| compound | space group | method | remark | predicted band gap Eg [eV] |
|---|---|---|---|---|
| AgPdNbO₄ | P2₁ | ML-HSE06 | - | 2.13 |
| K₂HfSi₃O₉ | P6₃/m | ML-HSE06 | - | 6.68 |
| K₂C₄O₂Te₂·2H₂O | P2₁/c | ML-HSE06 | - | 1.49 |
| MgZnAlSi₂N₅ | I-42d | ML-HSE06 | - | 4.42 |
| RbLiLa₂O₄ | Cmcm | ML-HSE06 | - | 4.70 |
| PH₄PtO₂F₉ | Cm | ML-HSE06 | - | 4.28 |
| Cu3Ba(TbO3)4 | Pc | ML-HSE06 | 4f levels left out | 1.27 |
| RbNpWO₆ | Imma | ML-HSE06 | - | 2.23 |
| Ge₂Si₅As₅ | P2/m | ML-evGW0 | - | 1.73 |
| Li4Nb2O7 | P-1 | ML-HSE06 | - | 5.36 |
| Na2Gd2Tl4Br9F3 | I4/m | ML-HSE06 | - | 4.41 |
| BaGa2O4 | P6322 | ML-HSE06 | - | 4.74 |
| Cs₄RbNa₃H₈ | R-3m | ML-HSE06 | - | 3.51 |
| SrAlO(BO3) | Pccn | ML-HSE06 | - | 6.24 |
| Y₄PCSe | R3m | ML-HSE06+D3 | - | 0.00 |
| BaSrSbI | R-3m | ML-HSE06 | - | 1.91 |
| MgCr₄O₈ | Cm | ML-HSE06 | - | 0.92 |
| BiPt₂P₇Cu₂₄ | R3m | ML-HSE06+D3 | - | 0.00 |
| ZnAl₂Te₄ (zinc aluminum telluride) | Pna2₁ | ML-HSE06 | - | 2.40 |
| CrO (chromous oxide) | Pmmn | ML-GW (G0W0 from r2SCAN) | - | 2.26 |
| AgBS₂ | P-1 | ML-HSE06 | - | 2.52 |
| K₃Hg₂Cl₂F₅ | I4/mmm | ML-HSE06 | - | 3.03 |
| TaTeAsPbO₇ | P-1 | ML-HSE06 | - | 4.21 |
| WZnTe₄ | Pm | ML-evGW0 | - | 0.50 |